Machine-learning estimates, not calculations

Calculations on tantalum diffusing interstitially in SiC (carborundum) [P6$_3$mc, hexagonal] (4H, q = +2) with ML-predicted r2SCAN yield a migration barrier of 2.46 eV. With ML-r2SCAN, we obtain for diffusion of oxygen-site tellurium via oxygen vacancies in HfO$_2$ (hafnium(IV) oxide) [P2$_1$/c, monoclinic] (monoclinic, q = 0) a migration barrier of 3.39 eV. With estimated HSE06, we obtain for the (C$_{Al}$ + Li$_{Al}$) complex in α-aluminum(III) oxide [R$\bar{3}$c, rhombohedral] an E$_b$ (positive if bound) for (C$_{Al}$–Li$_{Al}$)$^{+1}$ formed from C$_{Al}^{+1}$ + Li$_{Al}^{0}$ of 1.66 eV.